# A fitted model's guesses (not first-principles results)

ML-r2SCANh run on Ba₂Zn₂TeSe₃ (Pmn2₁) finished: low-frequency dielectric constant = 12.8
ML-r2SCAN+rVV10 run on Yb₄AlC₂ (Cmcm) finished: predicted Eg = 0.00 eV
ML-r2SCAN run on Hf3Zr3As2Ga (I4mm) finished: bulk modulus B = 133 GPa
ML-HSE06 run on Sr₅Bi₂O₂ (R-3m) finished: predicted Eg = 1.33 eV
ML-r2SCAN run on La–Si–Al–O–N glass (26.3 at.% La, 9.7 at.% Si, 4.4 at.% Al, 47.6 at.% O and 11.9 at.% N) (remark: a learned potential made the glass) finished: predicted Eg (with band tails) = 3.15 eV
ML-r2SCAN+rVV10 run on Cd₅(CN₂)₄(OH)F (P-1) finished: formation energy = -0.30 eV per atom
ML-r2SCAN+rVV10 with HSE06 band edges run on I4/mmm Bi₂O₂Se(101)/R-3m RbSmS₂(10-11) (remark: 4f levels left out) finished: ΔEv (Bi₂O₂Se relative to RbSmS₂) = 0.72 eV
ML-r2SCAN+rVV10 with HSE06 band edges run on CaSn2F6 (P-1), Y on Ca's site, in the growth that favours it most (remark: further charges may be stable) finished: formation energy with the Fermi level at midgap = 0.49 eV
ML-r2SCAN run on Ba₃Ag₄Al₄ (P4₂/n) finished: G = 15.2 GPa
ML-r2SCAN+rVV10 with HSE06 band edges run on V(110) deposited on LaPO₄(001) finished: Ec − EF at the interface = 2.57 eV
ML-r2SCAN run on In₆Ni₉Pd₂₀Au₃ (P2₁/c) finished: G = 51 GPa
ML-r2SCAN+rVV10 with HSE06 band edges run on AuIn₂(111)/ML GaS (remark: this method failed a lab check) finished: Ec − EF at the interface = 0.60 eV
ML-r2SCAN with hybrid band edges run on a-Ga₂Ti₂O₇ on SiGe (remark: a learned potential made the glass; this method failed a lab check) finished: ΔEc (Ga₂Ti₂O₇ relative to SiGe) = 0.74 eV
ML-r2SCAN+rVV10 with HSE06 band edges run on HgCd3Te4 (P-43m), N on Te's site (remark: further charges may be stable) finished: acceptor level (0/-) above Ev = 0.05 eV
ML-HSE06 run on TiSn3S8 (Immm) (remark: without LO-TO splitting) finished: maximum zone-center phonon frequency (no LO-TO splitting) = 374 1/cm
ML-r2SCAN+rVV10 run on Al–La–Bi–Si–O glass (22.3 at.% Al, 12.7 at.% La, 3.6 at.% Bi, 1.2 at.% Si and 60.2 at.% O) (remark: a learned potential made the glass) finished: E = 93 GPa
ML-HSE06 run on Cs₂SnSe₃ (P-1), (-211) surface, from the bulk band edges finished: ionization potential (IP) = 5.03 eV
ML-r2SCAN run on Bi₃AsO₇ (Pmm2) finished: effective mass (holes) = 2.19 m0
ML-PBEsol run on FeCu₂ (I4/mmm), (101) surface finished: E_vac − EF = 4.49 eV
ML-r2SCAN+rVV10 run on Li₂CuSbS₄ (I-42m) finished: bulk modulus B = 47.2 GPa
ML-r2SCAN+rVV10 run on BaSiAs (Pnma) finished: G = 18.9 GPa
ML-r2SCAN+rVV10 run on ZrAgBi (P63mc) finished: predicted Eg = 0.00 eV
ML-r2SCAN run on SiCNO glass (atomic ratio Si:C:N:O = 35:53:6:6, ρ = 2.547 g/cm³) (remark: a learned potential made the glass) finished: zero-frequency dielectric constant = 12.5
ML-r2SCAN+rVV10 run on BiAlCl6 (P-1) finished: predicted Eg = 3.90 eV